Estimates, from a fitted model

Each compound, then its ML-estimated bulk modulus [GPa]
MgFeSn3 | 74
YB(SbO4)2 | 133
Ca0.9312Sr0.0388Ti0.52Si1.5O5 | 125
Fe(ClO3)2 | 20.3
As4P2O9 | 19.3
Cs5Zr2F13 | 21.7
Ga(InS2)3 | 46.2
Si2Ir | 203
NdMnAsO0.85F0.15 | 75
NdAuSe3 | 55
Zr4Ir2S (Fd-3m) | 175
orthorhombic CsAl0.8Fe0.2SiO4 (No. 33) | 53
Ba2Be5P3NF2 | 69
CaZn(CO3)2 | 98
Ba4ZnAs2O10 | 80
YbAsS4 | 33.7
Ti4Al2S | 130
La2As | 62
EuCd0.3Zn2.7Ti0.48 | 57
CuAlTaO5 | 149
CaMgSi2Se6 | 39.6
Ga0.21LaMn0.79O3 | 150
Ta4Rh2SeO16 | 167
SrZnBr4 | 22.4